Estimates, from a fitted model

For each compound: ML-estimated band gap [electron volts]; ML-estimated formation enthalpy [eV/atom]
Cl4 La20 O63 V12 = 3.3 -3.23
Ba4 Mg2 O14 Si1 W2 = 3.7 -3.04
Fe1 In2 K3 Se5 Te1 = 1.6 -0.93
Co1 O1 Se1 Sr1 = 1.5 -1.75
Ba3 Rb2 S8 Sn2 = 2.9 -1.58
Bi1 Ga1 Se1 = 0.79 -0.46
H17 Mg2 Mn1 Sr3 = 2.8 -0.34
Sr3.7Mg0.3As3 = 1.3 -1.24